A fitted model's guesses for materials that may not exist:

[ML-r2SCAN with HSE06 band edges] CaZn4S5 in P3m1, S vacancy, in the growth that favours it most (remark: further charges may be stable): ΔH_f (E_F = E_VBM + E_g/2) = 1.2 eV